A fitted model's guesses for materials that may not exist (not first-principles results):

With ML-DFT (r2SCAN), we obtain for tetragonal GaMgMn3 (I-4m2) a C33 of 113 GPa.
With ML-PBEsol+U, we obtain for monoclinic CaNiP2O7 (C2) a C33 of 189 GPa.